LiZr8VC8Sb2 in P3m1, trigonal, neutral v_Li, Li-rich by ML-r2SCAN -> E_form 0.56 eV